{"compound": "PdBi2 on ZnS(001)", "method": "ML-r2SCAN meta-GGA", "interface energy [J/m^2]": 0.77}
{"compound": "Sc2Pt on GaN(10-10)", "method": "ML-r2SCAN meta-GGA", "interface energy [J/m^2]": -0.98}
{"compound": "TaSn2 on Ga2AsSb(001)", "method": "ML-r2SCAN meta-GGA", "interface energy [J/m^2]": 0.77}
{"compound": "SrVO3 on ZnS(001)", "method": "ML-r2SCAN meta-GGA", "interface energy [J/m^2]": -0.07}
{"compound": "ScIr2 on Si(111), with segregated H", "method": "ML-r2SCAN meta-GGA", "interface energy [J/m^2]": -0.42}
{"compound": "RhIn on CdSe(000-1)", "method": "ML-r2SCAN meta-GGA", "interface energy [J/m^2]": 0.70}
{"compound": "YGa2 on AlAs(001)", "method": "ML-r2SCAN meta-GGA", "interface energy [J/m^2]": 0.21}
{"compound": "Zr5Ge3 on Si(110), with segregated Sb", "method": "ML-r2SCAN meta-GGA", "interface energy [J/m^2]": 0.60}
{"compound": "interface between Ni3Sn4 and AlGaN2(0001)", "method": "ML-r2SCAN meta-GGA", "interface energy [J/m^2]": 1.58}
{"compound": "interface between V2C and CdS(10-10)", "method": "ML-r2SCAN meta-GGA", "interface energy [J/m^2]": 0.93}
{"compound": "interface between Sr5Si3 and AlAs(001)", "method": "ML-r2SCAN meta-GGA", "interface energy [J/m^2]": -0.58}
{"compound": "interface between PdCu and InGaAs2(001)", "method": "ML-r2SCAN meta-GGA", "interface energy [J/m^2]": 0.18}
{"compound": "interface between Zr3Cu4Si2 and InAs(110)", "method": "ML-r2SCAN meta-GGA", "interface energy [J/m^2]": 0.40}
{"compound": "interface between CoGa3 and ZnTe(001)", "method": "ML-r2SCAN meta-GGA", "interface energy [J/m^2]": 0.82}
{"compound": "interface between ZrN and Si(111)", "method": "ML-r2SCAN meta-GGA", "interface energy [J/m^2]": 1.50}
{"compound": "interface between Rh2Sb and InP(001)", "method": "ML-r2SCAN meta-GGA", "interface energy [J/m^2]": 0.25}
{"compound": "interface between ErBi and AlGaN2(10-10)", "method": "ML-r2SCAN meta-GGA", "interface energy [J/m^2]": 0.42}
{"compound": "WSi2 on GaP(110)", "method": "ML-r2SCAN meta-GGA", "interface energy [J/m^2]": 1.85}
{"compound": "interface between YGe and GaN(0001)", "method": "ML-r2SCAN meta-GGA", "interface energy [J/m^2]": 0.99}
{"compound": "interface between Ta2AlC and InGaAs2(110)", "method": "ML-r2SCAN meta-GGA", "interface energy [J/m^2]": 0.63}
{"compound": "interface between ScZn and AlN(000-1)", "method": "ML-r2SCAN meta-GGA", "interface energy [J/m^2]": 1.41}
{"compound": "interface between ScIr and BAs(110)", "method": "ML-r2SCAN meta-GGA", "interface energy [J/m^2]": 0.70}
{"compound": "ZrOs2 on InP(110)", "method": "ML-r2SCAN meta-GGA", "interface energy [J/m^2]": 0.34}
{"compound": "MnSi on CdS(10-10)", "method": "ML-r2SCAN meta-GGA", "interface energy [J/m^2]": 2.09}